Estimates, from a fitted model

ML-estimated high-frequency dielectric constant
InLiSeS (Cc, no. 9) = 4.8
CeMgAs2 = 11
Al0.41Si0.002In0.048Ga0.54N = 4.7
NiZn5S8 = 6.6
CoLa2SrSe5 (I4/mcm, no. 140) = 7.9
InYbO3 = 3.9
Al0.9In0.1N = 4.3
Mn3HoO5 = 5.2
FeZrSr2Cl10 = 3.2
BaBr14GeSe2 = 4.5
F6Se = 1.9
TbReTe3 = 15
RhCsF4 = 2.9
TeSFe2 = 11
CuAsSe3 = 11
Pb0.71Sn0.29Te = 37
IMn = 5.6
tribarium diantimonide = 10
Fe0.7075Zn2.1225O4 = 5.6
Tl2MnSe3 (Pnma, no. 62) = 10
Si0.99Ge0.01O2 = 2.3
HTe3 = 15
LuScO3 = 4.2
LuTa0.95Nb0.05O4 = 4.3